formula, space group, theory, size of hydrostatic d [pC/N]
monoclinic CaIn2F8, Pc, ML-DFT-r2SCAN, 1.80
triclinic Y2Be4P2Se5S7, P1, ML-r²SCAN+rVV10 and r²SCAN, 2.81
orthorhombic Mn2(AsO4)Br, Pna21, ML-r²SCAN+U and HSE06, 2.59
AgCdGaS3, Cm, ML-r²SCAN+rVV10 and r²SCAN, 0.59
tetragonal H13PtC5SN6, P-4m2, ML-r²SCAN+rVV10 and r²SCAN, 0.22
Sr4Ca3Fe4Pb3O16, Pna21, ML-DFT-r2SCAN, 0.90
tetragonal In2TeS2, I41md, ML-r²SCAN+rVV10 and r²SCAN, 2.10
monoclinic Pb3BiAuS5, Cm, ML-DFT-r2SCAN, 19.27